Mo3Si on AlGaN2 (000-1)
functional: ML-r²SCAN with HSE06 band edges
remark: this method failed a lab check
electron barrier: 1.5 eV